README: all listed values are machine-learned estimates of what the stated method would give and should not be cited as calculations or measurements. Some random noise has been added.

[surrogate HSE06] The defect binding energy (pair and separate parts all uncharged, positive means bound) for a single Mg atom replacing Zn adjacent to a single Li interstitial in zinc-blende ZnTe is 0.6 eV.
Based on surrogate HSE06, the binding energy (cost of moving the two defects far apart, all species neutral) for the nearest-neighbour pair of C occupying one S site and an added Cr atom on top of the layer in monolayer WS2 is estimated at 3.5 eV.
With the surrogate r2SCAN+rVV10 functional, the separation energy per unit area (after relaxation, impurity kept on the side that minimizes the energy) for MoC(10-10) (tungsten carbide structure) covered first with O at 1.67 monolayer coverage and then with Ba(110) (remark: this method has passed no lab check, and failed one on pairs that react) works out to about 0.4 J/m2.
For the first-neighbour pair formed by an interstitial vanadium atom and the Au interstitial in SnO2, surrogate HSE06 gives the neutral-pair binding energy as about 1.8 eV.
This section concerns the Au(001)/Al-ended Nb2AlC(0001) (211 MAX structure) interface after the addition of 8.0e14 atoms/cm² of F (remark: not checked against measurements), whose impurity-modified work of separation in surrogate r2SCAN is about 1.0 J/m².
The surrogate r2SCAN functional places the relaxed adhesion energy (work per area to split the interface, minimized over which surface keeps the impurity) for Au(111)/α-MoB-type WB(112) with 7.8e14 S atoms per square centimetre between film and substrate (remark: not checked against measurements) at 0.2 J/m2.
The surrogate r2SCAN+rVV10 result for the relaxed adhesion energy (work per area to split the interface, minimized over which surface keeps the impurity) of Mo(110) on Fe2P-type Pd2Si(10-11) with O at a dose of 9.4e14 cm^-2 between them (remark: this method has passed no lab check, and failed one on pairs that react) is about 1.8 J/m2.
Going by surrogate r2SCAN, the best-site segregation energy (interface minus semiconductor interior) for the Mo_i defect at the junction of V3Ge and Si(001) (remark: an idealized interface) should be -2.5 eV.
Result for the Fe_Si substitutional defect and interstitial Pt side by side in silicon, surrogate HSE06 level, defect binding energy (pair and separate parts all uncharged, positive means bound): about 1.8 eV.
Surrogate HSE06 | substitutional Mn on the Ga site paired with an interstitial Zn atom at nearest-neighbour distance in zinc-blende GaSb | pair binding strength (energy by which the neutral pair lies below its separate neutral constituents) | 1.6 eV
